Neural-network predictions

crystal & symmetry & theory & bulk modulus B0 [GPa] \\
\hline
SrCa2CdF8 & Pmmm & ML-r²SCAN & 87 \\
LaV3Cr4O12 & #204 & ML-r2SCAN+U & 226 \\
Nb3Zn2N & #213 & ML-r²SCAN & 207 \\
Sr2Zn & #164 & ML-r2SCAN+rVV10 & 16.5 \\